GaSb₀.₃₇₅As₀.₆₂₅/In₀.₆₂₅Al₀.₁₂₅Ga₀.₂₅As (substrate: InP(001))
functional: ML-HSE06 + spin-orbit coupling
remark: this method failed a lab check
ΔEv (GaAs₀.₆₂₅Sb₀.₃₇₅ relative to In₀.₆₂₅Al₀.₁₂₅Ga₀.₂₅As): 0.4 eV

Pb4Hf3SnO12 (Pm)
functional: ML-r2SCANh
optical dielectric constant: 5.2